Surrogate-model predictions

| Compound | Symmetry | System | Functional | Remark | Result |
|---|---|---|---|---|---|
| hexagonal GaN | - | nearest-neighbor pair of a Cu interstitial and substitutional Ta on the Ga sublattice | ML-estimated HSE06 | - | pair binding energy (Ta_Ga(0) + Cu_i(+1) → Ta_Ga–Cu_i(+1)) 1.03 eV |
| α-Al2O3 | - | Ge_Al-Re_Al complex | ML-estimated HSE06 | shallow levels aren't counted | transition level above valence band (-2/-3) 7.53 eV |
| monoclinic ZrO2 | - | O at an interstitial site in the first coordination shell of Cu at a site normally held by Zr | ML-HSE06 | - | binding energy (Fermi level at the conduction band's bottom) -0.54 eV |
| monoclinic HfO2 | P21/c | In on Hf's site next to interstitial K | estimated HSE06 | - | equilibrium binding energy at the host's own trapped hole's level 0.08 eV |